Properties predicted by machine learning for possibly hypothetical materials

Calculations on KCsLiBaInTe3 [P3m1] with ML-r²SCAN yield a shear modulus G of 9.4 GPa. Calculations on AlCu2MgLa [I-4m2] with ML-r²SCAN yield a shear modulus G of 22.1 GPa. With ML-r2SCAN+rVV10, we obtain for Cs3K2AuAs2 [R-3m] a shear modulus G of 8.4 GPa. Calculations on Na3Zr8O8Mo4 [P-3m1] with ML-r²SCAN yield a shear modulus G of 75 GPa.